Machine-learning estimates, not calculations

compound & symmetry & case & method & result \\
\hline
C & Fd-3m & Li interstitial immediately neighbouring F substituting for C & ML-predicted HSE06 & stabilization energy of the pair in F_C(+1) + Li_i(+1) → F_C–Li_i(+2) 0.88 eV \\
SiGe, ordered as zinc blende (the real alloy is random) & - & scandium at a germanium site paired with an oxygen atom at an interstitial site & surrogate HSE06 & binding energy of the -1 complex 0.53 eV \\
2H-MoS2 & - & nearest-neighbour configuration of the Ti-on-Mo substitution and a single Ga atom replacing Mo & ML-HSE06 & binding energy (positive if they attract) (Ga_Mo(-2) + Ti_Mo(-1) → Ga_Mo–Ti_Mo(-3)) -0.41 eV \\
rutile TiO2 & P42/mnm & As_O-Cl_O pair & surrogate HSE06 & stabilization energy of the pair in As_O(-1) + Cl_O(+1) → As_O–Cl_O(0) 0.13 eV \\
ZrSiO4 & I41/amd & Ge substituting for Si and substitutional Sr on the Zr site on neighbouring sites & surrogate HSE06 & binding energy (positive if they attract) (Fermi level at the valence band's top) -0.14 eV \\
4H-SiC & - & B on C's site next to Ge on C's site & ML-predicted HSE06 & binding energy of the complex formed via B_C(0) + Ge_C(0) → B_C–Ge_C(0) 0.64 eV \\
ZB InP & - & Fe-on-In substitution and Sn occupying one In site on neighbouring sites & ML-HSE06 & binding energy (attraction positive) for Fe_In(0) + Sn_In(+1) → Fe_In–Sn_In(+1) -0.01 eV \\
wurtzite GaN & - & one La atom in place of a host Ga atom adjacent to P on the N sublattice & ML-estimated HSE06 & binding energy (positive if they attract) (between neutral defects) -0.38 eV \\
tetragonal SrTiO3 & - & 1NN complex of the Fe-on-Ti substitution with the In-on-Sr substitution & surrogate HSE06 & Fermi-level-dependent binding energy at mid-gap 0.02 eV \\
diamond cubic Si & - & H_i-Na_i complex & ML-HSE06 & binding energy associated with H_i(+1) + Na_i(+1) → H_i–Na_i(+2) -0.32 eV \\
zinc-blende GaAs & F-43m & N at an interstitial site in the first coordination shell of the S_As substitutional defect & ML-HSE06 & charge-conserving binding energy for S_As(+1) + N_i(-1) → S_As–N_i(0) 0.88 eV \\
cubic Sc2O3 & - & 1NN complex of a vacancy left by a missing Sc atom with a single Ca atom replacing Sc & estimated HSE06 & binding energy of the +1 complex 1.18 eV \\
zinc-blende ZnTe & - & C on Zn's site next to interstitial Cl & ML-predicted HSE06 & complex binding energy for total charge +1 1.25 eV \\
wurtzite ZnO & - & Si on Zn's site next to Te on O's site & ML-HSE06 & energy lowering upon pairing, Si_Zn(+2) + Te_O(0) → Si_Zn–Te_O(+2) -0.13 eV \\
HfO2 & Pca21 & one P atom in place of a host Hf atom next to Sr substituting for Hf & ML-HSE06 & binding energy (positive if they attract) (between neutral defects) 4.3 eV \\
monoclinic ZrO2 & - & complex of Hf on the Zr site and Se substituting for O & ML-predicted HSE06 & binding energy (positive if they attract) (Hf_Zr(0) + Se_O(+4) → Hf_Zr–Se_O(+4)) 0.05 eV \\
monoclinic Ga2O3 & - & complex of substitutional strontium on the gallium sublattice and the gallium vacancy & ML-HSE06 & fixed-charge binding energy (q = -4) -0.39 eV \\
zinc-blende GaP & F-43m & Se on P's site next to interstitial vanadium (V, which isn't a vacancy) & ML-estimated HSE & E$_{bind}$ (isolated defects minus complex) for p-type limit, E$_F$ = E$_v$ -0.83 eV \\
rutile SnO2 & P42/mnm & K_Sn substitutional defect paired with the C_O substitutional defect at nearest-neighbour distance & ML-predicted HSE06 & equilibrium binding energy at the valence band's top 4.09 eV \\
bixbyite In2O3 & Ia-3 & extra, interstitial Li atom beside substitutional Ba on the In sublattice & surrogate HSE06 & binding energy for E_F pinned at the conduction band's bottom 0.54 eV \\
cuprite Cu2O & - & first-neighbour pair formed by substitutional C on the O site and the S-on-O substitution & surrogate HSE06 & binding energy, neutral complex from neutral partners 0.49 eV \\
α-quartz SiO2 & - & complex of Sr replacing a Si atom and interstitial N & estimated HSE06 & binding energy associated with Sr_Si(-1) + N_i(0) → Sr_Si–N_i(-1) 3.07 eV \\
rhombohedral LaAlO3 & - & boron at an aluminum site next to magnesium on the aluminum site & ML-HSE06 & binding energy (positive if they attract) (B_Al(+2) + Mg_Al(0) → B_Al–Mg_Al(+2)) 0.65 eV \\
α-Al2O3 & R-3c & In_Al substitutional defect next to C on the Al sublattice & surrogate HSE06 & association energy for C_Al(-3) + In_Al(-1) → C_Al–In_Al(-4) 2.03 eV \\